SnCu16Gd7O32 (C2) was studied in ML-r2SCAN+U, where its energy of formation equals -1.8 eV/atom.
Within ML-r2SCAN, a Fe3SrKO6(01-2) slab (P1) is found to have an ionization energy of 4.2 eV.
Fm-3m YSe(100) on P31c Si3N4(10-10) was studied in ML-r2SCAN+rVV10 with HSE06 band edges (remark: this method failed a lab check), where its electron barrier equals 3.3 eV.
Within ML-r2SCAN+rVV10, amorphous HfTaSrOx (Hf:Ta:Sr = 77:18:5) (remark: a learned potential made the glass) is found to have a density of 9.0 g/cm³.
P312 SrGeTeO6(11-20) on P63/mmc Zr3Al3C5(0001) was studied in ML-r2SCAN+rVV10 (remark: this method failed a lab check), where its work of separation equals 3.9 J/m².
monolayer Sb2Te3 on Pb(111) was studied in ML-r2SCAN+rVV10 with HSE06 band edges (remark: this method failed a lab check), where its electron barrier equals -0.3 eV.
Within ML-r2SCAN with HSE06's shift, amorphous Zn58Ga30W12 oxide (remark: a learned potential made the glass; this method failed a lab check) is found to have a predicted Tauc gap of 3.5 eV.
Within ML-r2SCAN, Ni14FeV (P4/mmm) is found to have an energy of formation of -0.1 eV/atom.
The O self-interstitial in CaGeSi3O9 (P-6c2) was studied in ML-r2SCAN with HSE06 band edges (remark: further charges may be stable), where its transition level above valence band (0/-1) equals 3.0 eV.
Rh(111) grown on BaMg2Sb2(0001) was studied in ML-r2SCAN+rVV10 (remark: this method failed a lab check), where its work of separation equals 2.3 J/m².
Within ML-r2SCAN, AlNa3O3 (P-1) is found to have a shear modulus of 31 GPa.
CaEr2S4 (calcium erbium sulfide) (Pnma) was studied in ML-r2SCAN, where its hole mass equals 0.9 m_e.
amorphous germanium tellurium oxide (Te/(Ge+Te) = 0.33) was studied in ML-r2SCAN (remark: a learned potential made the glass), where its static dielectric constant equals 10.
Within ML-r2SCAN, an isolated Bi solute atom in Ag (elemental silver) (Fm-3m) is found to have a heat of solution from its element of 0.6 eV.
Within ML-r2SCAN, Sn6Zn3Ca2 (P-62m) is found to have a plasma frequency of 3.4 eV.
Within ML-r2SCAN, an Al3Ir gate electrode on a-HfO2, with 7 O/nm² at the interface (remark: a learned potential made the glass) is found to have a unrelaxed work of separation of 3.3 J/m².
Within an ML model of a dielectric-dependent hybrid + SOC, the interface of NaSbO3 with La0.5Y0.5ScO3, coherently strained to (001)-oriented PrScO3 (remark: this method failed a lab check) is found to have an electron barrier from the first layer into the second of 3.9 eV.
crystalline Zr3Nb on amorphous HfSiO4 was studied in ML-r2SCAN (remark: a learned potential made the glass), where its unrelaxed work of separation equals 3.1 J/m².
Within ML-r2SCAN+rVV10 with HSE06 band edges, a missing S atom in Hf2KSbS6 (C2/m) (remark: further charges may be stable) is found to have a transition level above valence band (0/-1) of 2.0 eV.
Within ML-PBEsol, Cu4Sr5Si2Ge8 (I4_1/amd) is found to have a phonon-limited resistivity at 300 K of 56 μΩ cm.
CrTlNaKCl6 (P-1) was studied in ML-r2SCAN+U+rVV10, where its mean electron mass equals 7 m_e.
Within ML-r2SCAN, Ta4Na3KO12 (P4/mmm) is found to have a predicted band gap of 2.6 eV.
Within ML-r2SCAN, Al4Pd3Ru (P4/mmm) is found to have a shear modulus of 78 GPa.
Within ML-r2SCAN, amorphous As–Te–Se–S (24 at.% As, 30 at.% Te, 29 at.% Se and 17 at.% S) (remark: a learned potential made the glass) is found to have a static dielectric constant of 16.
Au8Nb5 (C2/m) was studied in ML-r2SCAN, where its plasma energy in r2SCAN equals 3.4 eV.
Within ML-r2SCAN, Ce3Sm9Sn3Sb16Au9 (Cm) (remark: without LO-TO splitting) is found to have a top optical phonon of 180 cm-1.
Within ML-r2SCAN, CaHfB2O6 (R-3) (remark: without LO-TO splitting) is found to have a top optical phonon of 1249 cm-1.
Within ML-r2SCAN, Ga2InZnSr (Imm2) is found to have a predicted band gap of 0.0 eV.
Within ML-HSE06, the Ga self-interstitial in Ga3AlB2Te3Se3 (P2/c) (remark: further charges may be stable) is found to have a transition level above valence band (+1/0) of 1.3 eV.
Within ML-r2SCAN, amorphous Y–Ti (77 at.% Y and 23 at.% Ti) (remark: a learned potential made the glass; the modulus is about 15% above a fully relaxed glass's) is found to have a Young's modulus of 40 GPa.
Within an ML model of the study of a defect (r2SCAN, against HSE06's band edges), interstitial Li in YTaO4 (yttrium tantalate) (C2/c) (remark: further charges may be stable) is found to have a defect's formation energy in mid-gap, under the growth that favours it of -0.2 eV.
Within ML-r2SCAN, amorphous InGeTiOx (In:Ge:Ti = 80:15:5) (remark: a learned potential made the glass) is found to have a static dielectric constant of 16.